Estimates from a network trained on simulations for known or invented materials:

formula	symmetry	functional	remark	result
Ni22Si6Y5	Pm-3, cubic	ML-DFT (r2SCAN)	-	450 nm reflectance 50.6 %
HfO2Y3	Immm, orthorhombic	ML-DFT (r2SCAN)	-	650 nm reflectance 50.3 %
As5La8Si	Pc, monoclinic	ML-DFT (r2SCAN)	-	vibrational free energy at 100 K 14.9 meV/atom
LaCoSi3	I4mm	ML-DFT (r2SCAN)	-	solar-weighted absorptance of an optically thick sample 44.1 %
Au6Ge2In	C2/m, monoclinic	ML-DFT (r2SCAN)	-	longitudinal elastic wave velocity (v_l) 2.93 km/s
glassy Nb2O5-HfO2 (molar ratio 38.9:61.1)	-	ML-r²SCAN+rVV10	a learned potential made the glass	mean bond length ⟨d⟩ 2.032 angstrom
SrTi3O6(PO4)2	P21/m	ML-r²SCAN+U and HSE06	-	highest polar LO phonon frequency 1309 cm^-1
Br2CsO3SeTm	P21/c, monoclinic	ML-DFT (r2SCAN)	-	Poisson's ratio 0.288
TcSi2	I4/mmm	ML-DFT (r2SCAN)	-	mean atomic volume 13.3 A^3/atom
Al2O6W	P42/mnm, tetragonal	ML-DFT (r2SCAN)	-	C33 510 GPa
NbNiO4	C2/m, monoclinic	ML-r²SCAN+U and HSE06	-	electronic polarizability 10.7 Å³ per formula unit
S5TiY2	P21/m, monoclinic	ML-r²SCAN+rVV10	-	density 3.93 g/cc